Machine-learning estimates for possibly hypothetical materials

- VCo$_6$Au$_5$ (space group Pmmm): ML-r2SCAN, quasi-harmonic to first order mean linear thermal expansion at 300 K by r2SCAN 14.9 10⁻⁶/K
- Cr$_2$Sn$_4$TeS$_2$ (space group F-43m): ML-r2SCAN mean linear thermal expansion at 300 K 13.4 ppm/K
- Rb2NaNbO4 (space group P4/m): ML-r2SCAN+rVV10, quasi-harmonic to first order mean linear thermal expansion at 300 K by r2SCAN 22.6 10⁻⁶/K
- InAu$_2$Si$_2$ (space group I4/mmm): ML-r2SCAN mean linear thermal expansion at 300 K 16.8 ppm/K